1. 2L-Nb₂NiS₆: ML-r2SCAN+rVV10 (remark: this method failed a lab check) separation energy per unit area 0.34 J/m²
2. bilayer InGeTe3: ML-r2SCAN+rVV10 (remark: this method failed a lab check) separation energy per unit area 0.26 J/m²